Values estimated by a neural network for real and hypothetical materials

formula; space group; method; bulk modulus B [GPa]
Cu2Ir3Ru3C2N10; P-1; ML-r2SCAN; 244
MnNi15S16; Fmm2; ML-r2SCAN; 97